monoclinic K2TeWO6 in Pc was studied in ML-r2SCAN with spin–orbit coupling, where its spin-splitting parameter α of the valence band equals 0.0826 eV Å.
tetragonal CaRh2Ge in I4/mmm was studied in ML-r2SCAN, where its reflectance (λ = 550 nm) equals 52.1 %.